# Surrogate-model predictions (not calculations)

| compound | space group | case | functional | remark | result |
|---|---|---|---|---|---|
| Cr2GaCa | P6_3/mmc, #194 | - | ML-DFT-r2SCAN | - | free-carrier plasma frequency 2.87 eV |
| In2IBr5 | F222 | - | ML-r2SCAN, quasi-harmonic to first order | - | mean linear thermal expansion coefficient at 300 K from r2SCAN 27.3 10⁻⁶/K |
| Ba3O(CO4) | I4/mcm, #140 | - | ML-DFT-r2SCAN | - | effective mass of electrons 1.14 m_0 |
| chromium (110) contact to single-layer tin diselenide | - | - | ML-r2SCAN+rVV10 | - | unrelaxed W_sep 6.41 J/m^2 |
| Hf2GeAs3 | P31c, #159 | - | ML-DFT-r2SCAN | - | predicted bandgap energy 0.00 eV |
| SrN2I2 | C2/m, #12 | temperature: 300 | ML-DFT-r2SCAN | - | isotropic average of the lattice thermal conductivity tensor at 300 K without isotopic disorder (phonon Boltzmann equation, r2SCAN meta-GGA) 1.20 W/(m·K) |
| glassy zirconium niobium oxide (Zr0.5Nb0.5O2.25) | - | - | ML-DFT-r2SCAN | a learned potential made the glass | dielectric constant κ (static) 23.3 |
| Ca8AuMg2 | C2/m, #12 | - | ML-DFT-r2SCAN | - | predicted bandgap energy 0.00 eV |
| Cr2SiO4 | I-42d, #122 | - | ML-r2SCANh | - | ε(0) 8.1 |
| tetragonal V3B2 (100)/orthorhombic copper diselenide (010) | - | - | ML-r2SCAN+rVV10 | this method failed a lab check | ideal work of separation 3.90 J/m^2 |
| Be(OH)Cl | P6_3mc, #186 | - | ML-DFT-HSE06 | - | electronic dielectric constant 2.58 |
| orthorhombic indium phosphate (010)/cubic copper (111), fit 2 | - | - | ML-r2SCAN+rVV10 | this method failed a lab check | ideal work of separation 1.38 J/m^2 |
| FeNb5O14 | P-1, #2 | for T = 300 K | ML-DFT-r2SCAN | - | lattice thermal conductivity κ_pure of isotopically pure material 3.9 W/(m·K) |
| Na4Sc3Fe30Si29 | P4mm, #99 | neutral V_Si, in the silicon-rich limit | ML-DFT-r2SCAN | - | defect formation energy 1.02 eV |
| amorphous Y82Si18 oxynitride with 52% N | - | - | ML-r2SCAN with HSE06's shift | a learned potential made the glass; this method failed a lab check | predicted Tauc-plot optical bandgap 3.29 eV |
| ZnCdS2 | R3m | - | ML-r2SCAN+rVV10 | - | effective mass of electrons 0.180 m_0 |